compound & symmetry & method & predicted band-gap deformation potential dE_g/d ln V [eV] \\
\hline
Mn10H7FN2S2 & Pca21 & ML-r2SCAN+rVV10 & 2.26 \\
Sr2HfNi2SeO9 & P2, no. 3 & ML-r2SCAN+U & -1.50 \\
Ba2Ra4In6O15 & Ima2, no. 46 & ML-DFT (r2SCAN) & -1.33 \\
K3AuAs2S8 & C2/c, no. 15 & ML-r2SCAN+rVV10 & 1.07 \\
Fr2EuNb6Br18 & R-3, no. 148 & ML-r2SCAN+rVV10 & 0.12 \\
Ba3Co3(SO6)(AsO4)2 & P321, no. 150 & ML-r2SCAN+U & -0.68 \\
RbNb3O8 & Cmcm, no. 63 & ML-DFT (r2SCAN) & -0.57 \\
NiSeS & P213, no. 198 & ML-DFT (r2SCAN) & 2.26 \\